Neural-network predictions for materials that may not exist (not calculations):

[ML-DFT (r2SCAN)] Lu6Fe23 (110) (Fm-3m, cubic): work function = 3.74 eV